Estimated by a model fitted to DFT

At the surrogate DFT-HSE06 level, Se on O's site next to interstitial Fe in beta-Ga2O3 in C2/m (remark: shallow levels aren't counted) shows an E(6+/4+) - E$_{VBM}$ of 0.26 eV.

At the ML-predicted DFT-HSE06 level, a magnesium dopant on a zinc site adjacent to cobalt in an interstitial position in zinc blende ZnS in F$\bar{4}$3m (remark: shallow levels aren't counted) shows an E(2+/+) - E$_{VBM}$ of 0.62 eV.

At the ML-DFT-HSE06 level, carbon in an interstitial position adjacent to lithium in an interstitial position in Si (remark: shallow levels aren't counted) shows an E(+/0) - E$_{VBM}$ of 0.52 eV.

According to ML-predicted DFT-HSE06, Mn on Al's site next to P on Al's site in wurtzite AlN in P63mc (remark: shallow levels aren't counted) has an E(-/2-) - E$_{VBM}$ of 5.36 eV.

At the surrogate DFT-HSE06 level, a tungsten dopant on a zirconium site adjacent to hydrogen in an interstitial position in monoclinic ZrO$_{2}$ in P2$_{1}$/c (remark: shallow levels aren't counted) shows an E(-/2-) - E$_{VBM}$ of 4.95 eV.

At the ML-predicted DFT-HSE06 level, Li on Ti's site next to interstitial Co in anatase TiO2 in I41/amd (remark: shallow levels aren't counted) shows an E(-/2-) - E$_{VBM}$ of 3.29 eV.

At the ML-estimated DFT-HSE06 level, C on O's site next to N on O's site in MgO in Fm-3m (remark: shallow levels aren't counted) shows an E(5+/3+) - E$_{VBM}$ of 1.01 eV.

At the estimated DFT-HSE06 level, Pt on Si's site next to Sn on C's site in 4H-SiC in P63mc (remark: shallow levels aren't counted) shows an E(-/2-) - E$_{VBM}$ of 2.62 eV.

According to surrogate DFT-HSE06, Cd on Hf's site next to Y on Hf's site in HfZrO4 in Pc (an ordered alloy) (remark: shallow levels aren't counted) has an E(-/3-) - E$_{VBM}$ of 1.37 eV.

At the estimated DFT-HSE06 level, a chlorine dopant on an oxygen site adjacent to a copper dopant on a hafnium site in hafnon (HfSiO$_{4}$) (remark: shallow levels aren't counted) shows an E(-/2-) - E$_{VBM}$ of 3.04 eV.

According to ML-predicted DFT-HSE06, copper in an interstitial position adjacent to iron in an interstitial position in alpha-quartz SiO$_{2}$ (remark: shallow levels aren't counted) has an E(4+/3+) - E$_{VBM}$ of 0.32 eV.

At the ML-DFT-HSE06 level, Al on B's site next to Sc on B's site in h-BN in P63/mmc (remark: shallow levels aren't counted) shows an E(0/-) - E$_{VBM}$ of 4.63 eV.

According to ML-predicted DFT-HSE06, interstitial Mn next to interstitial Ni in hexagonal La2O3 in P-3m1 (remark: shallow levels aren't counted) has an E(-/3-) - E$_{VBM}$ of 5.12 eV.

According to ML-DFT-HSE06, a scandium dopant on a beryllium site adjacent to an yttrium dopant on a beryllium site in wurtzite BeO in P6$_{3}$mc (remark: shallow levels aren't counted) has an E(2+/0) - E$_{VBM}$ of 6.77 eV.

According to ML-DFT-HSE06, a selenium dopant on an oxygen site adjacent to lithium in an interstitial position in theta-Al$_{2}$O$_{3}$ (remark: shallow levels aren't counted) has an E(3+/2+) - E$_{VBM}$ of 0.51 eV.

At the ML-predicted DFT-HSE06 level, P on Sn's site next to S on O's site in α-SnO in P4/nmm (remark: shallow levels aren't counted) shows an E(+/-) - E$_{VBM}$ of 0.49 eV.

At the ML-estimated DFT-HSE06 level, a bismuth dopant on a silicon site adjacent to a silicon vacancy defect in zinc blende Si$_{0.5}$Ge$_{0.5}$ in F$\bar{4}$3m (ordered mixed crystal) (remark: shallow levels aren't counted) shows an E(+/0) - E$_{VBM}$ of 0.16 eV.

According to estimated DFT-HSE06, an indium dopant on a hafnium site adjacent to a lanthanum dopant on a hafnium site in m-HfO$_{2}$ (remark: shallow levels aren't counted) has an E(+/0) - E$_{VBM}$ of 0.35 eV.

According to surrogate DFT-HSE06, a germanium vacancy defect adjacent to carbon in an interstitial position in hexagonal GeO$_{2}$ (remark: shallow levels aren't counted) has an E(2+/+) - E$_{VBM}$ of 1.07 eV.

According to ML-DFT-HSE06, a carbon dopant on a silicon site adjacent to a sulfur dopant on a nitrogen site in β-Si$_{3}$N$_{4}$ (remark: shallow levels aren't counted) has an E(0/-) - E$_{VBM}$ of 3.37 eV.

At the ML-predicted DFT-HSE06 level, interstitial C next to interstitial H in ZnTe in F-43m (remark: shallow levels aren't counted) shows an E(+/-) - E$_{VBM}$ of 0.97 eV.

According to estimated DFT-HSE06, a phosphorus dopant on an oxygen site adjacent to a phosphorus dopant on a tin site in cassiterite (SnO$_{2}$) (remark: shallow levels aren't counted) has an E(2+/+) - E$_{VBM}$ of 1.89 eV.

According to estimated DFT-HSE06, a calcium dopant on an yttrium site adjacent to a tellurium dopant on an oxygen site in cubic Y$_{2}$O$_{3}$ in Ia$\bar{3}$ (remark: shallow levels aren't counted) has an E(4+/3+) - E$_{VBM}$ of 0.18 eV.

At the ML-estimated DFT-HSE06 level, a beryllium dopant on an indium site adjacent to a beryllium dopant on an indium site in bixbyite In$_{2}$O$_{3}$ (remark: shallow levels aren't counted) shows an E(0/-) - E$_{VBM}$ of 1.7 eV.